compound; space group; case; functional; remark; result
cubic lithium mercury aluminum fluoride (LiHg2AlF6); Fm-3m, #225; -; ML-DFT (r2SCAN); -; hole mass 2.38 m_e
orthorhombic Ag2TeSeS; P212121, #19; -; ML-r²SCAN and r²SCAN+rVV10; -; electronic permittivity 11.0
orthorhombic BaSr2La4 intermetallic; Immm, #71; (001) slab; ML-DFT (r2SCAN); -; work function 2.47 eV
monoclinic lanthanum titanium oxide (La3TiO); Cm, #8; -; ML-DFT (r2SCAN); -; plasma frequency 1.64 eV
orthorhombic calcium tin telluride (CaSn2Te3); Immm, #71; -; ML-r²SCAN+rVV10; -; bulk modulus 44.5 GPa
orthorhombic dysprosium ruthenium boride (DyRuB2); Pnma, #62; -; ML-DFT (r2SCAN); 4f levels left out; estimated band gap 0.00 eV
tetragonal CoRhGa2 intermetallic; I4/mmm, #139; -; ML-DFT (r2SCAN); -; shear modulus 75 GPa
As19Te70Se11 glass; -; -; ML-r²SCAN with HSE06's shift; "a learned potential made the glass; this method failed a lab check"; estimated Tauc gap 0.63 eV
cubic Be2HF3; Pn-3m, #224; (111) slab; ML-DFT (r2SCAN); -; ionization potential 8.50 eV
amorphous Si42Sc36Ta22 oxynitride with 23% N; -; -; ML-DFT (r2SCAN); a learned potential made the glass; formation energy -2.70 eV/atom
ZnGeAs2; I-42d; (100) surface; ML-RPBE; -; adsorption energy of N by RPBE 1.03 eV
tetragonal strontium copper gallium germanide (Sr2Cu3Ga4Ge); P-4m2, #115; -; ML-DFT (r2SCAN); -; formation energy -0.35 eV per atom